Properties predicted by machine learning for possibly hypothetical materials.

amorphous Sb57Zr23S20 / ML-r2SCAN with HSE06's shift (remark: a learned potential made the glass; this method failed a lab check) / predicted Tauc optical gap: 0.90 eV
amorphous zinc-germanium-selenium (21 at.% Zn, 41 at.% Ge and 38 at.% Se) / ML-r2SCAN with HSE06's shift (remark: a learned potential made the glass; this method failed a lab check) / predicted Tauc optical gap: 0.82 eV
a-Si<sub>33.3</sub>Mg<sub>10.5</sub>O<sub>14.6</sub>N<sub>41.6</sub> / ML-r2SCAN with HSE06's shift (remark: a learned potential made the glass; this method failed a lab check) / predicted Tauc optical gap: 4.77 eV
amorphous Ba18Te82 / ML-r2SCAN with HSE06's shift (remark: a learned potential made the glass; this method failed a lab check) / predicted Tauc optical gap: 0.95 eV